These calculated values have been blurred a little, so none is exact

formula; symmetry; system; functional; result
monoclinic HfO2; -; complex of Sn replacing a Hf atom and Sn substituting for Hf; approximate HSE06; ε(0/-2) − E_V 4.19 eV
wurtzite AlN; P63mc; B_Al-O_N pair; approximate HSE06; Fermi-level-dependent binding energy at the conduction band's bottom 1.29 eV
alpha-Al2O3; R-3c; carbon in place of one oxygen atom paired with hafnium at an aluminum site; approximate HSE06; energy of the 0/-1 transition above the valence band top 4.54 eV
4H-SiC; -; complex of a chlorine substitutional on carbon and a vanadium substitutional on silicon; approximate HSE06 hybrid DFT; trap level Et − Ev (0/1+) 2.79 eV